At the ML-r2SCAN+rVV10 level, amorphous Zr0.63Si0.25Sr0.12OxNy (N/(N+O) = 0.55) (remark: a learned potential made the glass) shows a volumetric mass density of 4.8 g cm⁻³.
At the ML-r2SCAN+rVV10 level, amorphous ZnO-Ta2O5-K2O (19.5 mol% Ta2O5 and 6.3 mol% K2O, balance ZnO) (remark: a learned potential made the glass) shows an energy of formation of -2.3 eV per atom.
According to ML-r2SCAN+rVV10 with HSE06 band edges, Nb3B4(001)/Si3Ge(112) [diamond structure (110)] (remark: this method failed a lab check) has a Schottky barrier height for electrons of 0.6 eV.
At the ML-r2SCAN meta-GGA level, TaCrMnGa (F-43m, #216) shows a shear elastic modulus of 120 GPa.